compound	functional	valence-band offset (BiOF minus CdZnTe2) [eV]
bismuth oxyfluoride (001) on a CdZnTe2(100) [zincblende (110)] substrate	ML-r2SCAN+rVV10 with HSE06 band edges	-2.89